tetragonal TaNb5Ru2 (space group #139) by ML-r2SCAN -> permittivity at 633 nm (ε1) -7.6
tetragonal Nb4Pt5Zn (space group #123) by ML-r2SCAN -> permittivity at 633 nm (ε1) -6.8
tetragonal LaAl2GaSiB2W (space group #129) by ML-r2SCAN -> permittivity at 633 nm (ε1) 7.2
tetragonal Sr2LiNi3Ge4 (space group #115) by ML-r2SCAN -> permittivity at 633 nm (ε1) -7.1
monoclinic Ag5Al2 (space group #12) by ML-r2SCAN -> permittivity at 633 nm (ε1) -11.6
orthorhombic SrSiCu2 (space group #59) by ML-r2SCAN -> permittivity at 633 nm (ε1) -1.6
hexagonal Ca5Er2Ga4Rh2 (space group #190) by ML-r2SCAN -> permittivity at 633 nm (ε1) -4.0
rhombohedral VMnZr4Si2 (space group #166) by ML-r2SCAN -> permittivity at 633 nm (ε1) 4.4
orthorhombic CeRhZn2 (space group #63) by ML-r2SCAN -> permittivity at 633 nm (ε1) -0.1
monoclinic SrZnAu4 (space group #12) by ML-r2SCAN -> permittivity at 633 nm (ε1) -10.6
hexagonal Y3Mg3CuNiIn (space group #174) by ML-r2SCAN -> permittivity at 633 nm (ε1) -7.1
monoclinic La3CuSe2 (space group #12) by ML-r2SCAN -> permittivity at 633 nm (ε1) -1.7
rhombohedral Y3TiFe8 (space group #166) by ML-r2SCAN -> permittivity at 633 nm (ε1) -2.2
monoclinic Ba8SrAu4 (space group #12) by ML-r2SCAN -> permittivity at 633 nm (ε1) -7.6
rhombohedral La8Ir3PdTe4 (space group #166) by ML-r2SCAN+rVV10 -> permittivity at 633 nm (ε1) 10.4
orthorhombic Sc2CuSn (space group #63) by ML-r2SCAN -> permittivity at 633 nm (ε1) 0.0
Mg5TiAu6 (space group Immm) by ML-r2SCAN -> permittivity at 633 nm (ε1) -19.6
cubic Pd4Mg3Sn (space group #229) by ML-r2SCAN -> permittivity at 633 nm (ε1) -7.9
tetragonal Ti2AuZn2 (space group #107) by ML-r2SCAN -> permittivity at 633 nm (ε1) 0.5
orthorhombic Hf2Au5Pt (space group #55) by ML-r2SCAN -> permittivity at 633 nm (ε1) 4.0
hexagonal MgZrAg (space group #189) by ML-r2SCAN -> permittivity at 633 nm (ε1) -9.0
monoclinic Ca2Au2In (space group #15) by ML-r2SCAN -> permittivity at 633 nm (ε1) -11.6
V5CoTePd6W5 (space group P-4) by ML-r2SCAN -> permittivity at 633 nm (ε1) 0.5
orthorhombic MnFe14Ge (space group #65) by ML-r2SCAN -> permittivity at 633 nm (ε1) -2.6
Er5Cr3Ga2Fe2Ni3 (space group P4mm) by ML-r2SCAN -> permittivity at 633 nm (ε1) -0.4
monoclinic Hf3ZrN (space group #8) by ML-r2SCAN -> permittivity at 633 nm (ε1) 2.2
monoclinic Ca8Ir2Ga (space group #12) by ML-r2SCAN -> permittivity at 633 nm (ε1) -4.3
tetragonal La2AgCu3Sb4 (space group #115) by ML-r2SCAN -> permittivity at 633 nm (ε1) 4.6
orthorhombic Mg6NiAu5 (space group #65) by ML-r2SCAN -> permittivity at 633 nm (ε1) -25.1
orthorhombic AcNiRu (space group #74) by ML-r2SCAN -> permittivity at 633 nm (ε1) -2.7
rhombohedral Mg4Cu2Sb5 (space group #167) by ML-r2SCAN -> permittivity at 633 nm (ε1) -1.3
tetragonal HfOSn (space group #129) by ML-r2SCAN -> permittivity at 633 nm (ε1) 3.2